Surrogate-model predictions

At the surrogate r2SCAN+rVV10 level, C2/m NiPS3(001) on Cm ScAl3N4(010) [wurtzite (11-20)] shows an interfacial work of separation of 0.5 J/m^2.
According to surrogate r2SCAN+rVV10, Fm-3m Cu(111) on P42/nmc Nb4O5(100) has an interfacial work of separation of 2.8 J/m^2.